TaAg₁₂Sn₃ (P4/mmm) / ML-r2SCAN / interband ε2 at 1 eV: 48
MgCd₄S₅ (I4̄) / ML-r2SCAN+rVV10 / electron effective mass in the ab plane: 0.20 m0